Estimated by a model fitted to DFT

Calculations on the nearest-neighbour pair of Sr substituting for Hf and an extra Ni atom between lattice sites in monoclinic HfO2 with ML-HSE06 (remark: shallow levels aren't counted) yield a +1/0 level below the conduction band minimum of 4.23 eV.